This document contains no calculations or measurements, only machine-learned estimates of what each named method would give. Some random noise has been added.

ML-estimated HSE06 | a sodium–chromium defect pair (Na_i–Cr_Si) in Si | binding energy (neutral defects, positive if bound) | 1.91 eV
The ML-estimated HSE06 binding energy (positive if bound) for neutral pair from neutral constituents for a F_Ge-Zn_Ge pair in zinc blende SiGe (F-43m, ordered alloy structure) is about 1.16 eV.
Turning to a Re_Si-Mnᵢ pair in zincblende Si₀.₅Ge₀.₅ (atomically ordered alloy), the ML-estimated HSE06 binding energy Eb (neutral pair from neutral constituents, energy released on pairing) amounts to 2.00 eV.
In this work, the binding energy of the complex for neutral pair from neutral constituents (> 0 is attractive) for an interstitial Mn atom paired with O replacing Ge in zinc-blende Si0.5Ge0.5 (F-43m, cubic, atomically ordered alloy) at the ML-estimated HSE06 level is about 1.8 eV.
With exchange and correlation described by ML-estimated HSE06, the binding energy (positive if they attract) (between neutral defects) for a Mn–F defect pair (Mn_Si–F_i) in zinc-blende Si0.5Ge0.5 (alloy in an ordered configuration) is 1.3 eV.
ML-estimated HSE06 puts the total neutral-cluster binding energy for a vacancy with one Mg and two S on neighbouring lattice sites in α-germanium at 6.0 eV.
Property: cluster binding energy (isolated neutral vacancy and dopants minus the neutral cluster); system: a vacancy whose nearest neighbours include two Si and one N in Ge; ML-estimated HSE06 value: 1.50 eV.
Density functional theory with ML-estimated HSE06 puts the binding energy (> 0 is attractive) for neutral pair from neutral constituents for a pair made of oxygen at a substitutional site and a tantalum interstitial in diamond cubic Si at about 2.6 eV.
Using ML-estimated HSE06, we find that the Eb (neutral pair from neutral constituents, positive if bound) for the Li(Ge)–V(Si) complex in zinc-blende Si0.5Ge0.5 (F-43m, cubic, ordered arrangement of the alloy atoms) is 2.2 eV.
Q: What is the ML-estimated HSE06 binding energy (positive if they attract) (between neutral defects) for the Ag$_{\mathrm{i}}$–Te$_{\mathrm{Si}}$ center in silicon-I? A: about 0.18 eV.
